TiN(001) bonded to Sc2O3(110) was studied in ML-r²SCAN+rVV10 with HSE06 band edges, where its electron barrier equals 1.5 eV.
Within ML-r²SCAN+rVV10 with HSE06 band edges, Co(0001) on CaWO4(001) (scheelite structure) is found to have an electron barrier of 1.4 eV.
CoAl(110) on Si3N4(10−10) (α-silicon nitride structure) was studied in ML-r²SCAN+rVV10 with HSE06 band edges, where its electron barrier equals 3.9 eV.
Pb(001) bonded to B2O3(01−11) was studied in ML-r²SCAN+rVV10 with HSE06 band edges, where its electron barrier equals 2.6 eV.
Within ML-r²SCAN+rVV10 with HSE06 band edges, Ir(001) bonded to zinc blende-type SiC(110) is found to have an electron barrier of 0.9 eV.
Within ML-r²SCAN+rVV10 with HSE06 band edges, Tl(0001) bonded to Na2O(111) is found to have an electron barrier of 1.7 eV.
Co(0001) on Hf-ended SrHfO3(101) (orthorhombic perovskite structure) was studied in ML-r²SCAN+rVV10 with HSE06 band edges, where its electron barrier equals 2.7 eV.
Within ML-r²SCAN+rVV10 with HSE06 band edges, Al(001) bonded to Li2SiO3(100) is found to have an electron barrier of 2.7 eV.
Within ML-r²SCAN+rVV10 with HSE06 band edges, Os(0001) bonded to Li3PO4(010) is found to have an electron barrier of 4.3 eV.
CuZn(110) bonded to BaO-terminated BaZrO3(001) was studied in ML-r²SCAN+rVV10 with HSE06 band edges, where its electron barrier equals 1.9 eV.
Within ML-r²SCAN+rVV10 with HSE06 band edges, CuAu(101) bonded to BaWO4(001) is found to have an electron barrier of 2.4 eV.
Fe(110) bonded to InTaO4(010) was studied in ML-r²SCAN+rVV10 with HSE06 band edges, where its electron barrier equals 1.4 eV.
K(110) on ZrSiO4(100) (zircon structure) was studied in ML-r²SCAN+rVV10 with HSE06 band edges, where its electron barrier equals 1.0 eV.
Within ML-r²SCAN+rVV10 with HSE06 band edges, CuZn(110) bonded to NaF(001) is found to have an electron barrier of 4.1 eV.
Ru(0001) bonded to Mg-terminated KMgF3(001) was studied in ML-r²SCAN+rVV10 with HSE06 band edges, where its electron barrier equals 4.7 eV.
Within ML-r²SCAN+rVV10 with HSE06 band edges, Os(0001) bonded to YOF(0001) is found to have an electron barrier of 3.4 eV.
NiAl(110) bonded to Sn-terminated SrSnO3(010) was studied in ML-r²SCAN+rVV10 with HSE06 band edges, where its electron barrier equals 0.6 eV.
CuZn(110) bonded to AlF3(10−10) was studied in ML-r²SCAN+rVV10 with HSE06 band edges, where its electron barrier equals 2.4 eV.
Within ML-r²SCAN+rVV10 with HSE06 band edges, Mo(110) on Na2O(110) (antifluorite structure) is found to have an electron barrier of 0.1 eV.
Within ML-r²SCAN+rVV10 with HSE06 band edges, CuPd(110) bonded to zinc blende-type BN(110) is found to have an electron barrier of 3.0 eV.
Within ML-r²SCAN+rVV10 with HSE06 band edges, AgMg(110) bonded to CdF2(111) is found to have an electron barrier of 0.1 eV.
Within ML-r²SCAN+rVV10 with HSE06 band edges, Mg(0001) bonded to GaN(10−10) is found to have an electron barrier of 1.2 eV.
Within ML-r²SCAN+rVV10 with HSE06 band edges, Fe(110) bonded to YOF(0001) is found to have an electron barrier of 2.7 eV.
Within ML-r²SCAN+rVV10 with HSE06 band edges, RuAl(110) bonded to Y2Si2O7(110) is found to have an electron barrier of 2.4 eV.
Rh(111) bonded to HfGeO4(001) was studied in ML-r²SCAN+rVV10 with HSE06 band edges, where its electron barrier equals 2.3 eV.
Pt(001) bonded to Li2SiO3(100) was studied in ML-r²SCAN+rVV10 with HSE06 band edges, where its electron barrier equals 4.0 eV.
Cu(001) bonded to α-cristobalite-type SiO2(101) was studied in ML-r²SCAN+rVV10 with HSE06 band edges, where its electron barrier equals 3.7 eV.
Al(111) on WO3(010) (monoclinic tungsten trioxide structure) was studied in ML-r²SCAN+rVV10 with HSE06 band edges, where its electron barrier equals -0.1 eV.
Within ML-r²SCAN+rVV10 with HSE06 band edges, Cu(111) on KBr(001) (rock salt structure) is found to have an electron barrier of 2.4 eV.
Within ML-r²SCAN+rVV10 with HSE06 band edges, TiN(001) bonded to BaWO4(101) is found to have an electron barrier of 1.1 eV.
Au(111) bonded to AlN(10−10) was studied in ML-r²SCAN+rVV10 with HSE06 band edges, where its electron barrier equals 3.4 eV.
Hf(0001) on HfSiO4(100) (zircon structure) was studied in ML-r²SCAN+rVV10 with HSE06 band edges, where its electron barrier equals 2.2 eV.